Machine-learning estimates, not calculations

crystal & theory & remark & ideal work of separation [J m-2] \\
\hline
Sr-terminated SrZrO$_{3}$(101)/Fe(110) interface & ML-predicted r2SCAN+rVV10 & this method failed a lab check: a work of adhesion's change between two substrates & 1.1 \\
film of monoclinic MoO$_{2}$(100) on Pd$_{2}$Si(11$\bar{2}$1) & ML-predicted r2SCAN+rVV10 & - & 1.7 \\